Surrogate-model predictions for real and hypothetical materials.

When AlLuCaO4 in I4mm is calculated with ML-r2SCAN shifted to the HSE06 gap, the index of refraction for c-polarized light (589 nm) is 1.93.
We ran ML-r2SCAN+U shifted to the HSE06 gap on Mo2MgO4 in Cmcm and found that its index of refraction for c-polarized light (589 nm) is 2.41.
When CePdAu2O6 in Pna21 is calculated with ML-r2SCAN shifted to the HSE06 gap, the index of refraction for c-polarized light (589 nm) is 3.35.
When UK5SbSeS7 in Cmc21 is calculated with ML-r2SCAN shifted to the HSE06 gap, the index of refraction for c-polarized light (589 nm) is 2.34.
We ran ML-r2SCAN+rVV10 shifted to the HSE06 gap on AlGaHg2Cl8 in P3121 and found that its index of refraction for c-polarized light (589 nm) is 1.96.
When Ti2V2O5 in Pnma is calculated with ML-r2SCAN+U shifted to the HSE06 gap, the index of refraction for c-polarized light (589 nm) is 3.09.
When Cu2YCa2TlO7 in P4/mmm is calculated with ML-r2SCAN shifted to the HSE06 gap, the index of refraction for c-polarized light (589 nm) is 2.30.
We ran ML-r2SCAN shifted to the HSE06 gap + spin-orbit coupling on YIBrF in R3m and found that its index of refraction for c-polarized light (589 nm) is 1.97.
We ran ML-r2SCAN shifted to the HSE06 gap on YGdO2S in P3m1 and found that its index of refraction for c-polarized light (589 nm) is 2.23.
When Au2KCsSe2 in Amm2 is calculated with ML-r2SCAN+rVV10 shifted to the HSE06 gap, the index of refraction for c-polarized light (589 nm) is 2.33.
We ran ML-r2SCAN+rVV10 shifted to the HSE06 gap on RbLi2InCl6 in R-3 and found that its index of refraction for c-polarized light (589 nm) is 1.66.
When SrMnSiO4(OH) in P212121 is calculated with ML-r2SCAN+U shifted to the HSE06 gap, the index of refraction for c-polarized light (589 nm) is 1.87.
When In2Hf2Li2Br3Cl9 in P-1 is calculated with ML-r2SCAN+U shifted to the HSE06 gap, the index of refraction for c-polarized light (589 nm) is 2.03.
We ran ML-r2SCAN+rVV10 shifted to the HSE06 gap on HfCeSr2As4 in P2/m and found that its index of refraction for c-polarized light (589 nm) is 3.36.
When GaSb3S6 in P3 is calculated with ML-r2SCAN+rVV10 shifted to the HSE06 gap, the index of refraction for c-polarized light (589 nm) is 3.12.
When MnAgK3Cl6 in R-3c is calculated with ML-r2SCAN+U+rVV10 shifted to the HSE06 gap, the index of refraction for c-polarized light (589 nm) is 1.75.